Rough figures, taken from calculations and perturbed at random.

Checked the approximate HSE06 metastable (2−/3−) triple acceptor level below the conduction band for a Sn–vacancy defect pair (Sn(Hf)–V(Hf)) in monoclinic hafnium oxide (P21/c) (remark: the host may rearrange around Sn_Hf–v_Hf(-2); Sn_Hf–v_Hf can rearrange into a lower defect) and got about 3.18 eV.
The short answer is that the approximate HSE06 metastable donor ionization energy (+/0) for Ga on Sn's site next to a vacancy of O in α-SnO (P4/nmm) is 0.1 eV.
Question: For a Mo–N defect pair (Mo(In)–N(O)) in bixbyite indium oxide (remark: the host may rearrange around Mo_In–N_O(+4)), what is the metastable (4+/3+) transition level below the conduction band in approximate HSE06? Answer: about 1.51 eV.
The predicted metastable (2+/+) double donor level below the conduction band for a Mg–vacancy defect pair (Mg(Ti)–V(O)) in tetragonal strontium titanate (I4/mcm) (remark: sensitive to the host's soft mode; the perfect host can distort, which the reference lacks; the host may rearrange around Mg_Ti–v_O(+2)), using approximate HSE06, is 2.0 eV.
Property: metastable (−/2−) double acceptor level below the conduction band; system: a vacancy of O next to a vacancy of Zr in monoclinic ZrO2 (P21/c); approximate HSE06 value: about 3.73 eV.
Based on approximate HSE06, the metastable donor ionization energy (+/0) for an As–H defect pair (As(Si)–H(i)) in quartz (silica) (P3221) is estimated at 5.97 eV.
In approximate HSE06, the metastable donor ionization energy (+/0) associated with a vacancy–H defect pair (V(N)–H(i)) in wurtzite gallium nitride is about 0.96 eV.
At the approximate HSE06 level, the metastable (−/2−) double acceptor level below the conduction band for a substitutional Mg impurity at the Ti site in anatase titanium dioxide (I41/amd) is about 3.42 eV.
Approximate HSE06 predicts the metastable (−/2−) double acceptor level below the conduction band for a C–F defect pair (C(Al)–F(O)) in α-alumina (R-3c) (remark: C_Al–F_O can rearrange into a lower defect) to be 2.5 eV.
Density functional theory with approximate HSE06 puts the metastable (2+/+) double donor level below the conduction band for Al on Zr's site next to N on O's site in HfZrO4 (Pc, an ordered alloy) at 3.58 eV.
